Every entry in this file is a machine-learned estimate of what the listed functional would return, not a calculated or measured result. Some random noise has been added.

With ML-estimated HSE06, the pair binding energy for an extra Cl atom between lattice sites next to an empty La lattice site in hexagonal La2O3 (remark: all defects neutral) is 1.8 eV.
Turning to InGaZnO4 (P2/m) with substitutional Si on the O site sitting right next to a single Ti interstitial (remark: all defects neutral), the ML-estimated HSE06 pair binding energy amounts to about 2.28 eV.
In ML-estimated HSE06, the neutral binding energy (referenced to the two isolated neutral defects, positive if pairing is favoured) associated with a single H adatom paired with one Zr atom adsorbed on the sheet at nearest-neighbour distance in monolayer WSe2 is 1.1 eV.
Method: ML-estimated r2SCAN; property: relaxed separation energy per unit area; structure: Au(001) in contact with LiTaO3(10-10) (lithium niobate structure) across an interface containing O impurities at 2.8e14 cm⁻² (remark: not checked against measurements); value: 0.70 J/m2.
For a system consisting of interstitial Nb trapped by a dopant-vacancy complex of composition Ge2V in silicon, the ML-estimated HSE06 interstitial trapping energy (energy before capture minus energy after, neutral charge states throughout) is about 2.72 eV.
The ML-estimated HSE06 value of the pair dissociation energy (energy needed to split the neutral pair into isolated neutral defects) for the Te_O substitutional defect next to substitutional As on the Si site in HfSiO4 (I41/amd) is 0.08 eV.
Going by ML-estimated r2SCAN, the segregation energy (energy change on moving the dopant from inside the semiconductor to its most stable interface site) for the B_Si substitutional defect in the interfacial region of amorphous HfO1.22N0.52/SiGe(001) (remark: an idealized interface; a learned potential made the glass) should be -0.1 eV.
Applied to a defect pair in monolayer MoTe2 with Cr at a site normally held by Te next to an added Li atom on top of the layer, ML-estimated HSE06 gives the neutral binding energy (referenced to the two isolated neutral defects, positive if pairing is favoured) as 0.94 eV.
As for the Ag(111)-on-GeO2(101) (rutile structure) interface carrying S impurities at 4.3e14 cm⁻² (remark: this method failed a lab check: a work of adhesion's change between two substrates), the relaxed adhesion energy (work per area to split the interface, minimized over which surface keeps the impurity) with ML-estimated r2SCAN+rVV10 comes out at about 0.9 J/m2.
With ML-estimated HSE06, the binding energy for the O_S substitutional defect directly beside an added H atom on top of the layer in monolayer MoS2 (remark: all defects neutral) is 1.88 eV.
We report the ML-estimated r2SCAN+rVV10 work of adhesion (energy per area to part the interface into relaxed surfaces, leaving the impurity where the energy is lower) for the Pd(001)/rutile-type RuO2(110) interface after the addition of 0.92 ML of Cl (remark: this method has passed no lab check, and failed one on pairs that react) as 1.4 J/m².
ML-estimated r2SCAN puts the segregation energy (final minus initial energy as the dopant leaves the semiconductor interior for the best interface site) for Na at an interstitial site at the junction of VSi2 and Ge(110) (remark: an idealized interface) at -1.60 eV.
With exchange and correlation described by ML-estimated HSE06, the pair binding strength (energy by which the neutral pair lies below its separate neutral constituents) for a defect pair in quartz-type GeO2 with the Ta_i defect next to Cu occupying one Ge site is 6.7 eV.
In the ML-estimated r2SCAN description of an extra N atom between lattice sites at the interface between TiGa3 and Si(001) (remark: an idealized interface), the best-site segregation energy is -1.83 eV.
The ML-estimated HSE06 data give the pairing energy (isolated neutral defects minus neutral pair, positive if bound) for the 1NN complex of a single Mg atom replacing Si with one Fe atom in an interstitial position in SiGe (F-43m) as 1.8 eV.
